Surrogate-model predictions

- monoclinic HfO2 (P21/c), complex of Si on the Hf site and a Hf atom at an interstitial site: ML-estimated HSE06 (remark: shallow levels aren't counted) distance of the 0/-1 level below the conduction band 0.65 eV
- diamond cubic Si (Fd-3m), C at an interstitial site as a nearest neighbour of an interstitial Ni atom: ML-predicted HSE06 (remark: shallow levels aren't counted) CBM-referenced depth of ε(+1/0) 0.96 eV
- 4H-SiC (P63mc), Al on C's site next to Ge on C's site: surrogate HSE06 (remark: shallow levels aren't counted) depth of the 0/-1 level below the CBM 1.43 eV
- α-Al2O3 (R-3c), Cu interstitial adjacent to Fe on the Al sublattice: ML-HSE06 (remark: shallow levels aren't counted) transition level below conduction band (+1/0) 4.43 eV